Approximate values from a learned model for materials that may not exist

ML-RPBE predicts that the NbMoCo (102) surface (space group Amm2) has an adsorption energy of H by RPBE of -0.83 eV.

ML-r2SCAN+U predicts that the (01-11) surface of BaNb2O6 (barium metaniobate) (space group P-3) has an ionization potential of 7.23 eV.

ML-r2SCAN+rVV10 predicts that amorphous Se17Ge6S77 (remark: a learned potential made the glass) has a density of 2.51 g/cm³.

ML-r²SCAN gives the RuPt/a-ZrO2 interface (remark: a learned potential made the glass; this method failed a lab check) an effective work function of 4.83 eV.

ML-r²SCAN predicts that TaGa on amorphous HfO2 (remark: a learned potential made the glass) has a unrelaxed work of separation of 1.28 J/m².

ML-r2SCAN+rVV10 predicts that Cs2Y2ZrSe6 (space group C2/m) has an estimated band gap of 1.75 eV.

ML-r²SCAN predicts that the Mn2NiSn (010) surface (space group Imm2) has an adsorption energy of S by r2SCAN of -2.21 eV.

ML-r²SCAN gives the (111) surface of Hf3Ti3Rh29W2 (space group Fmm2) a work function of 4.50 eV.

ML-r2SCAN+rVV10 gives La6SnP4 (space group Cmcm) a formation energy of -1.56 eV/atom.

ML-HSE06 gives the (10-11) surface of SrCd2P2 (space group P-3m1) (from the bulk band edges) an ionization potential of 4.04 eV.

ML-r²SCAN gives the Zn2Ga3Ge5 (112) surface (space group I4/mmm) a work function of 4.42 eV.

ML-r2SCAN+rVV10 with HSE06 band edges predicts that the NaErS2 (10-14)/FeF2 (001) interface (remark: 4f levels left out) has a valence offset (film less substrate) of -0.20 eV.

ML-r2SCAN+rVV10 gives MgCO3 (10−14) covered by TiAl (101) (remark: this method failed a lab check) a work of separation of 0.64 J/m².

ML-r2SCAN+rVV10 predicts that Co2MnSn (100) with a MoO3 (100) overlayer (remark: this method failed a lab check) has a work of separation of 2.14 J/m².

ML-r²SCAN predicts that the Cs2SrPb2UO9 (01-11) surface (space group P-3m1) has a surface energy of 0.69 J/m2.

ML-r²SCAN predicts that melt-quenched amorphous Al29.9Hf8.4O61.7 (remark: a learned potential made the glass) has a static dielectric constant of 10.9.

ML-r2SCAN+rVV10 gives Ca6Ge2NS (space group P21/c) a plasma frequency of 1.69 eV.

ML-r2SCAN+rVV10 gives dilute-limit Rh incorporation in Sb (antimony) (space group R-3m) a heat of solution from its element of 0.23 eV.

ML-r²SCAN gives the RhAs/GaSb (001) contact an interface energy of 0.48 J/m².

ML-r²SCAN predicts that the KAg9Au2 (001) surface (space group I41/amd) has a surface energy of 0.76 J/m2.

ML-r²SCAN predicts that melt-quenched amorphous Y22.4Al8.9Si7.3O61.5 (remark: a learned potential made the glass) has a formation energy of -3.47 eV/atom.

ML-HSE06 predicts that SnGe2O5 (space group P21/c) has a formation energy of -1.55 eV/atom.

ML-r2SCAN+rVV10 predicts that B6P (10-11) with a β-W (110) overlayer (remark: this method failed a lab check) has a work of separation of 4.70 J/m².

ML-r²SCAN gives SrB2S3O13 (space group Pnma) (remark: without LO-TO splitting) a highest zone-center phonon of 1406 cm-1.

ML-r²SCAN gives the WN/GaSb (001) contact an interface energy of -0.95 J/m².

ML-r2SCAN+rVV10 with HSE06 band edges gives a substitutional carbon impurity at the sulfur site in SrY2S4 (space group Cmcm) (remark: further charges may be stable) a transition level above valence band (+1/0) of 1.18 eV.

ML-r2SCAN+rVV10 predicts that Rb3YBi2S6 (space group C2/m) has a hole mass of 1.16 m_e.

ML-r²SCAN predicts that P in the Ti matrix (T = 900 K) has a free energy of segregation to grain boundaries of -0.65 eV.

an ML model of a dielectric-dependent hybrid + SOC predicts that the interface of PbZrO3 with BiScO3, coherently strained to (001)-oriented LaInO3 (remark: this method failed a lab check) has an electron barrier from the first layer into the second of -0.21 eV.

ML-r²SCAN gives amorphous iron-hafnium-cobalt (70 at.% Fe, 16 at.% Hf and 14 at.% Co) (remark: a learned potential made the glass) a density of 9.52 g/cm³.

ML-r2SCAN+rVV10 predicts that melt-quenched amorphous gallium-selenium-sulfur (6 at.% Ga, 73 at.% Se and 21 at.% S) (remark: a learned potential made the glass) has a Young's modulus of 12.5 GPa.

ML-r²SCAN predicts that a neutral nitrogen vacancy defect in GaHfN2 (space group P3m1) (N-rich) has a formation energy of 2.08 eV.